Machine-learning estimates, not calculations

defect chalcopyrite ZnAl₂Se₄ (001) with a L12 CuAu₃ (100) overlayer was studied in surrogate r2SCAN+rVV10 (remark: this method failed a lab check: work of separation), where its ideal work of separation equals 1.5 J/m².
Within surrogate r2SCAN+rVV10, Fm-3m ThSe(100) on Immm V3B4(112) is found to have an ideal work of separation of 2.4 J/m².
Within surrogate r2SCAN+rVV10, orthorhombic Ni₃B (001) with a cubic Pd₃Sn (100) overlayer is found to have an ideal work of separation of 4.1 J/m².
Within surrogate r2SCAN+rVV10, tetragonal Ca₄As₂O (101) with a tetragonal Ga₂Te₅ (100) overlayer is found to have an ideal work of separation of 0.7 J/m².
Within surrogate r2SCAN+rVV10, α-BiNbO₄ (010) with an orthorhombic NaAlF₄ (010) overlayer is found to have an ideal work of separation of 0.4 J/m².
Within surrogate r2SCAN+rVV10, trigonal Ta₂C (0001) with a cubic HfRu (100) overlayer is found to have an ideal work of separation of 5.7 J/m².
Within surrogate r2SCAN+rVV10, cubic YN (100) with a monoclinic CoGe (110) overlayer (remark: this method failed a lab check: work of separation) is found to have an ideal work of separation of 1.6 J/m².
Within surrogate r2SCAN+rVV10, I4/mmm VNi3(001) on P4132 Ta3Al2C(100) is found to have an ideal work of separation of 5 J/m².